Estimates, from a fitted model

For each compound: ML-estimated polycrystalline Young's modulus [GPa]; ML-estimated bulk modulus K [GPa]; ML-estimated thermal conductivity [W/(m K)]
Dy<sub>3</sub>V<sub>0.54</sub>Ta<sub>0.46</sub>O<sub>7</sub> is 190, 145, 1.24
Hf<sub>3</sub>MgC is 200, 124, 19.5
CeTiSi is 100, 66, 4.63
ZnCoGe is 160, 124, 29.9
W<sub>0.033</sub>Ta<sub>0.297</sub>Os<sub>0.22</sub>Pt<sub>0.45</sub> is 370, 305, 16.7
HfMgZrO is 170, 130, 20.3
Nb<sub>3</sub>Co<sub>10</sub> is 250, 215, 25.1
CaCo is 43, 39.2, 13.0
Fe5P3 is 240, 175, 4.63
Ti<sub>0.95</sub>Ta<sub>0.05</sub>C is 460, 247, 38.5
ZrTiWC<sub>3</sub> (Fm-3m) is 480, 274, 18.4
Co2NCl (Pna21) is 76, 65, 7.7
V<sub>2</sub>P<sub>0.33</sub>As<sub>0.67</sub>C (P6<sub>3</sub>/mmc) is 310, 211, 24.8
NiAu<sub>5</sub> is 100, 172, 105
Zr<sub>3</sub>Cu<sub>4</sub>Se<sub>2</sub> is 150, 117, 4.24
HfSi3Ru9 is 290, 262, 9.6